| Crystal | Symmetry | Case | Theory | Remark | Result |
|---|---|---|---|---|---|
| LaNbGa | P4/nmm | - | ML-r2SCAN meta-GGA | - | bulk modulus 69 GPa |
| Cu4NiPb2S7 | P1 | Cu and Ni on each other's sites, charge: 0 | ML-r2SCAN meta-GGA | - | energy to exchange two nearby atoms 0.1 eV |
| C2TeO6 | R3m | - | ML-r2SCAN meta-GGA | - | shear modulus 13 GPa |
| CuS on ZnO(000-1) | - | - | ML-r2SCAN meta-GGA | - | interface energy 1.2 J/m² |
| Pd(001) on top of BaWO4(101) (scheelite type) | - | - | ML-r²SCAN+rVV10 | this method failed a lab check | work of separation 0.7 J/m² |
| PbTiO3/AgNbO3 on NaNbO3(001) | - | - | an ML model of a dielectric-dependent hybrid + spin-orbit coupling | this method failed a lab check | electron barrier from the first layer into the second -0.5 eV |
| InTe(110) deposited on NaCl(100) | - | - | ML-r²SCAN+rVV10 with HSE06 band edges | this method failed a lab check | electron barrier 3.3 eV |
| CoPdZn2 | P4/mmm | - | ML-DFT (PBEsol) | - | bulk modulus 173 GPa |
| Zn(0001) on Si2N2O(010) (sinoite structure) | - | - | ML-r²SCAN+rVV10 | this method failed a lab check | work of separation 1.1 J/m² |
| CoVTeO6 | P2_12_12 | neutral Co vacancy defect (Va_Co), in the cobalt-rich limit | ML-r²SCAN+U+rVV10 | - | formation energy 5.0 eV |
| HfSi3SnGe3Se16 | P2_1/c | - | ML-HSE06+D3 | - | electronic permittivity 6.3 |
| In7Zr8N16 | R-3m | - | ML-r2SCAN meta-GGA | - | estimated band gap 0.0 eV |
| CaPb3Zr4O12 | P1 | - | ML-HSE06 hybrid DFT | - | estimated band gap 4.2 eV |
| Nb(111) grown on HoAs(100) | - | - | ML-r²SCAN+rVV10 | this method failed a lab check | work of separation 2.3 J/m² |
| Ag3WO3F3 | R3 | - | ML-r2SCAN meta-GGA | - | electron effective mass 0.7 electron masses |
| RbSrYCl6 | P-31c | - | ML-r2SCAN meta-GGA | - | estimated band gap 5.9 eV |